{"compound": "monoclinic C19H12O2S2(510) slab", "space_group": "C2/c", "method": "ML-r²SCAN+rVV10", "ionization potential [eV]": 5.22}
{"compound": "rhombohedral LaY2ScS6(10-11) slab", "space_group": "R3", "method": "ML-r²SCAN+rVV10", "ionization potential [eV]": 5.86}
{"compound": "Sr3PbBr8", "space_group": "P-1", "system": "(2-11) surface", "method": "ML-DFT (r2SCAN)", "ionization potential [eV]": 6.92}
{"compound": "monoclinic Pd(SO4)2(10-1) slab", "space_group": "C2/m", "method": "ML-DFT (r2SCAN)", "ionization potential [eV]": 8.62}
{"compound": "CaZr(AsO4)2", "space_group": "C2/m", "system": "(101) surface", "method": "ML-DFT (r2SCAN)", "ionization potential [eV]": 7.48}
{"compound": "hexagonal Tl3NbO4(10-10) slab", "space_group": "P63", "method": "ML-DFT (r2SCAN)", "ionization potential [eV]": 5.61}
{"compound": "tetragonal K3RbLi8As4(112) slab", "space_group": "I41/amd", "method": "ML-DFT (r2SCAN)", "ionization potential [eV]": 2.38}
{"compound": "cubic Sr2NiUO6(110) slab", "space_group": "Fm-3m", "method": "ML-r²SCAN+U", "ionization potential [eV]": 5.64}
{"compound": "tetragonal lithium aluminum disulfide(112) slab", "space_group": "P-4m2", "method": "ML-r²SCAN+rVV10", "ionization potential [eV]": 6.45}
{"compound": "Li2BeSiS4", "space_group": "Pc", "system": "(010) surface", "method": "ML-r²SCAN+rVV10", "ionization potential [eV]": 6.49}
{"compound": "C3H9Cl2CuNO2", "space_group": "P21/c", "system": "(100) surface", "method": "ML-DFT (r2SCAN)", "ionization potential [eV]": 5.99}
{"compound": "triclinic VInGa2Cu4Te2O12(201) slab", "space_group": "P-1", "method": "ML-DFT (r2SCAN)", "ionization potential [eV]": 4.91}
{"compound": "monoclinic Ge2B2O7(001) slab", "space_group": "C2/m", "method": "ML-DFT (r2SCAN)", "ionization potential [eV]": 8.04}
{"compound": "rhombohedral LuKO2(01-12) slab", "space_group": "R-3m", "method": "ML-DFT (r2SCAN)", "ionization potential [eV]": 3.62}
{"compound": "monoclinic CdTiNb2O8(010) slab", "space_group": "C2/c", "method": "ML-r²SCAN+rVV10", "ionization potential [eV]": 7.66}
{"compound": "triclinic Si2Sb2H7(010) slab", "space_group": "P-1", "method": "ML-DFT (r2SCAN)", "ionization potential [eV]": 5.31}